A fitted model's guesses for known or invented materials:

## Sr3In3Sn (C2/m), In and Sn on each other's sites, charge: 0
ML-r2SCAN results
energy to exchange two nearby atoms: 0.14 eV

## B8Ba3 (#166), B_Ba + Ba_B antisite pair, charge: 0
ML-r2SCAN results
energy to exchange two nearby atoms: 6.68 eV

## SrY4MgS8 (strontium yttrium magnesium sulfide) (#121), Mg_Y + Y_Mg antisite pair, charge: 0
ML-r2SCAN+rVV10 results
energy to exchange two nearby atoms: 0.71 eV

## C2H5O2N (P21), H and N on each other's sites, charge: 0
ML-r2SCAN results
energy to exchange two nearby atoms: 1.20 eV

## ZnIn3 (Pnma), In and Zn on each other's sites, charge: 0
ML-r2SCAN results
energy to exchange two nearby atoms: 0.35 eV

## Ta-Pd compound Ta2Pd (#69), Ta_Pd + Pd_Ta antisite pair, charge: 0
ML-r2SCAN results
energy to exchange two nearby atoms: 1.03 eV

## Cu2HfSn (Fm-3m), Hf and Sn on each other's sites, charge: 0
ML-r2SCAN results
energy to exchange two nearby atoms: 1.58 eV

## Ti2Si (I4/mcm), Si and Ti on each other's sites, charge: 0
ML-r2SCAN results
energy to exchange two nearby atoms: 3.92 eV